Estimated by a model fitted to DFT

c-Si, complex formed by substitutional Pt and vanadium at an interstitial site | surrogate HSE | pair binding energy for E_F = E_v + E_g/2 (energy cost of separating the pair) 1.24 eV
monoclinic HfO2, Lu on the Hf sublattice immediately neighbouring Ag substituting for Hf | ML-HSE06 | binding energy (positive if they attract) (Fermi level at mid-gap) -0.49 eV